crystal	symmetry	theory	result
LiVPO4	No. 62	ML-r²SCAN+U	gap slope with pressure 10 meV/GPa
YHfGa3Bi2Pd5	No. 160	ML-r²SCAN	interband ε2 (1.25 eV) 26.3